Approximate values: calculated results with some random noise added.

The table lists the approximate r2SCAN+rVV10 with HSE06 band edges conduction band lineup (ZrNBr measured from ZrSe<sub>3</sub>) for a ZrNBr/ZrSe<sub>3</sub> van der Waals heterostructure as 0.2 eV.
At the approximate r2SCAN+rVV10 with HSE06 band edges level, the conduction band lineup (Mo<sub>0.25</sub>W<sub>0.75</sub>Te<sub>2</sub> measured from MoSTe) for a W<sub>0.75</sub>Mo<sub>0.25</sub>Te<sub>2</sub>/MoSTe van der Waals heterostructure is about -0.45 eV.
With the approximate r2SCAN+rVV10 with HSE06 band edges functional, the conduction band lineup (PtSe<sub>2</sub> measured from WS<sub>2</sub>) for a PtSe<sub>2</sub>/WS<sub>2</sub> van der Waals heterostructure works out to -0.28 eV.
If approximate r2SCAN+rVV10 with HSE06 band edges is used for GaSe on Mo0.5W0.5Se2, the resulting conduction band lineup (GaSe measured from Mo<sub>0.5</sub>W<sub>0.5</sub>Se<sub>2</sub>) is about 0.44 eV.
